According to ML-r²SCAN+rVV10 shifted to the HSE06 gap, B32H28Ag2F2N2O4 (space group P-1) has a refractive index at long wavelengths of 1.76. According to ML-r²SCAN+rVV10 shifted to the HSE06 gap, SrAu2Cl8 (space group I422) has a refractive index at long wavelengths of 2.01. At the ML-r²SCAN+rVV10 shifted to the HSE06 gap level, BaGa4Se7 (space group Pmn2_1) shows a refractive index at long wavelengths of 2.53. At the ML-r²SCAN shifted to the HSE06 gap level, NaLuMo2O8 (space group P-3m1) shows a refractive index at long wavelengths of 1.85. According to ML-r²SCAN+U shifted to the HSE06 gap, KNa3Ti4Mn2O12 (space group R-3m) has a refractive index at long wavelengths of 2.03. At the ML-r²SCAN+rVV10 shifted to the HSE06 gap level, C2H3NaN4 (space group C2/c) shows a refractive index at long wavelengths of 1.66. According to ML-r²SCAN+U shifted to the HSE06 gap, Ba6Fe5O15 (space group P1) has a refractive index at long wavelengths of 2.28. At the ML-r²SCAN+rVV10 shifted to the HSE06 gap level, Na14In8H7SCl43 (space group P2) shows a refractive index at long wavelengths of 1.70. At the ML-r²SCAN shifted to the HSE06 gap level, Li3CeLa2S6 (space group C2/m) shows a refractive index at long wavelengths of 2.15. At the ML-r²SCAN+rVV10 shifted to the HSE06 gap level, C6H14F4ZrN2O2 (space group C2/c) shows a refractive index at long wavelengths of 1.591. At the ML-r²SCAN shifted to the HSE06 gap level, SrSiN2 (space group Pnma) shows a refractive index at long wavelengths of 2.09. At the ML-r²SCAN+rVV10 shifted to the HSE06 gap level, MgZn7Se8 (space group F-43m) shows a refractive index at long wavelengths of 2.41. At the ML-r²SCAN+U shifted to the HSE06 gap level, YAgAuF6 (space group C2) shows a refractive index at long wavelengths of 1.78. According to ML-r²SCAN+rVV10 shifted to the HSE06 gap, Fr2TcBrCl5 (space group I4mm) has a refractive index at long wavelengths of 1.90. At the ML-r²SCAN shifted to the HSE06 gap level, Ba8HfMg3O13 (space group P-3m1) shows a refractive index at long wavelengths of 1.88. According to ML-r²SCAN+rVV10 shifted to the HSE06 gap, TlBeCuS2 (space group P-1) has a refractive index at long wavelengths of 2.70. At the ML-r²SCAN+rVV10 shifted to the HSE06 gap level, K2UI4Cl2 (space group P-1) shows a refractive index at long wavelengths of 1.83. According to ML-r²SCAN shifted to the HSE06 gap with spin–orbit coupling, TlRuF5 (space group C2/c) has a refractive index at long wavelengths of 1.83. At the ML-r²SCAN+rVV10 shifted to the HSE06 gap level, N8H6O4 (space group P2_1/c) shows a refractive index at long wavelengths of 1.75. At the ML-r²SCAN shifted to the HSE06 gap level, LaAgOS (space group Pcca) shows a refractive index at long wavelengths of 2.44. According to ML-r²SCAN shifted to the HSE06 gap with spin–orbit coupling, Pb3O(OH)2Cl2 (space group R-3) has a refractive index at long wavelengths of 2.07. According to ML-r²SCAN+U+rVV10 shifted to the HSE06 gap, Tl2MnBrCl3 (space group Immm) has a refractive index at long wavelengths of 2.05. According to ML-r²SCAN+rVV10 shifted to the HSE06 gap, Rb3InSb2 (space group Ibam) has a refractive index at long wavelengths of 2.70. At the ML-r²SCAN+rVV10 shifted to the HSE06 gap level, RbLiUS3 (space group Cmcm) shows a refractive index at long wavelengths of 2.11. According to ML-r²SCAN+U shifted to the HSE06 gap, TeCr3(PO4)4 (space group Pm) has a refractive index at long wavelengths of 1.88. According to ML-r²SCAN+U shifted to the HSE06 gap, NaCeMo2O8 (space group I-4) has a refractive index at long wavelengths of 2.04. According to ML-r²SCAN+rVV10 shifted to the HSE06 gap, Ge10H18O2 (space group C2) has a refractive index at long wavelengths of 2.05. According to ML-r²SCAN+rVV10 shifted to the HSE06 gap, SbCl5 (space group Pmmn) has a refractive index at long wavelengths of 1.85. According to ML-r²SCAN shifted to the HSE06 gap, Ag2YScS4 (space group P2/m) has a refractive index at long wavelengths of 2.61. At the ML-r²SCAN shifted to the HSE06 gap level, BaCuV2O7 (space group Pnma) shows a refractive index at long wavelengths of 1.98. At the ML-r²SCAN+U+rVV10 shifted to the HSE06 gap level, CsCrSn2Cl8 (space group P-1) shows a refractive index at long wavelengths of 1.95. At the ML-r²SCAN+rVV10 shifted to the HSE06 gap level, Mn(BCl4)I (space group C2/m) shows a refractive index at long wavelengths of 1.81.